## Si1−xGex (x = 0.53125)/Ge interface on Si0.40625Ge0.59375(110)
ML-HSE06 + SOC results
remark: this method failed a lab check
electron barrier from the first layer into the second: 0.08 eV

## InAs1−xPx (x = 0.75)/Al0.625Ga0.375P0.3125Sb0.6875 interface on InP(110)
ML-HSE06 + SOC results
remark: this method failed a lab check
electron barrier from the first layer into the second: 0.64 eV

## ZnxCd1−xSe (x = 0.5)/ZnSe1−xTex (x = 0.625) interface on InP(001)
ML-HSE06 + SOC results
remark: this method failed a lab check
electron barrier from the first layer into the second: 0.78 eV

## CdSe1−xTex (x = 0.125)/In0.25Al0.25Ga0.5As interface on GaAs(001)
ML-HSE06 + SOC results
remark: this method failed a lab check
electron barrier from the first layer into the second: 0.61 eV

## AlAs1−xSbx (x = 0.0625)/In0.5625Al0.125Ga0.3125P interface on GaAs(001)
ML-HSE06 + SOC results
remark: this method failed a lab check
electron barrier from the first layer into the second: 0.08 eV

## MgS/InxGa1−xP (x = 0.4375) interface on GaAs(001)
ML-HSE06 + SOC results
remark: this method failed a lab check
electron barrier from the first layer into the second: -0.43 eV

## Si1−xGex (x = 0.4375)/Si1−xSnx (x = 0.0625) interface on Ge(001)
ML-HSE06 + SOC results
remark: this method failed a lab check
electron barrier from the first layer into the second: -0.24 eV

## GaAs/AlAs1−xPx (x = 0.5) interface on InAs(001)
ML-HSE06 + SOC results
remark: this method failed a lab check
electron barrier from the first layer into the second: 0.34 eV